Rough figures, taken from calculations and perturbed at random

formula & symmetry & system & theory & remark & result \\
\hline
alpha-aluminium oxide & No. 167 & Ge_Al–Zr_Al center & approximate HSE06 & some electrons of Ge_Al–Zr_Al(-3) may be the host's own & (2-/3-) level relative to the valence band maximum 8.1 eV \\
4H-carborundum & - & Si-site vanadium next to a F interstitial defect & approximate HSE06 & - & (0/1-) level relative to the valence band maximum 0.89 eV \\